Estimated by a model fitted to DFT

Q: What does ML-predicted r2SCAN give for Mn(i) in the +1 charge state in InP (zinc-blende)?
A: The diffusion barrier is 0.68 eV.

Task: estimate the surrogate r2SCAN result for the 0 state of interstitial Be atoms in CaF2 (Fm-3m) (fluorite-type).
Answer: long-range migration barrier 0.87 eV

Q: What does ML-estimated r2SCAN give for S on interstitial sites [-2] in SiGe (F-43m) (ordered zinc-blende)?
A: The migration barrier is 1.28 eV.

Q: What does ML-estimated r2SCAN give for vacancy-mediated S diffusion in SiC (F-43m) (3C, on Si's site, paired with a vacancy of Si, charge -1)?
A: The migration energy is 4.14 eV.

Task: estimate the estimated r2SCAN result for the -5 state of Fe_Sn + V_Sn complex in SnO2 (rutile).
Answer: migration barrier 2.03 eV

Task: estimate the surrogate r2SCAN result for interstitially diffusing Te in the 0 charge state in HfO2 (P21/c) (monoclinic).
Answer: migration barrier 1.99 eV

Q: What does surrogate r2SCAN give for mobile interstitial Fe in the +1 charge state in zinc-blende ZnSe?
A: The migration barrier is 0.37 eV.

Q: What does ML-estimated HSE06 give for Si interstitial in charge state +4 in rhombohedral LaAlO3?
A: The diffusion barrier is 2.39 eV.

Task: estimate the ML-predicted r2SCAN result for interstitial sodium diffusion in ZrO2 (P21/c) (monoclinic, charge +1).
Answer: diffusion barrier 2.34 eV

Task: estimate the ML-r2SCAN result for mobile interstitial C [0] in Al2O3 (corundum).
Answer: long-range migration barrier 2.67 eV

Task: estimate the ML-estimated r2SCAN result for interstitial Sb with charge +2 in ZnTe (zinc-blende).
Answer: migration barrier 0.86 eV

Task: estimate the ML-estimated r2SCAN result for Ge_Pt bound to a nearest-neighbour Pt vacancy in Pt (Fm-3m) (fcc).
Answer: migration barrier 0.96 eV

Task: estimate the surrogate r2SCAN result for mobile interstitial Fe carrying total charge +1 in rhombohedral LiTaO3.
Answer: diffusion barrier 1.25 eV

Q: What does ML-predicted HSE06 give for the 0 state of the Te_O-V_O pair in Sc2O3 (Ia-3) (bixbyite)?
A: The kinetic barrier to long-range diffusion is 3.37 eV.

Task: estimate the ML-estimated r2SCAN result for Br on interstitial sites in the -1 charge state in Ge (diamond-cubic).
Answer: migration barrier 1.03 eV

Task: estimate the estimated r2SCAN result for Al_Ru–V_Ru pair in hcp Ru.
Answer: energy barrier for diffusion (excluding formation) 2.12 eV